A fitted model's guesses for known or invented materials:

According to ML-r²SCAN, CrFe on a HfO₂ substrate (remark: a learned potential made the glass) has an unrelaxed W_sep of 2.89 J m⁻².
According to ML-r²SCAN, Sr3In on amorphous ZrO2 (remark: a learned potential made the glass; this method failed a lab check) has a gate electrode EWF of 3.52 eV.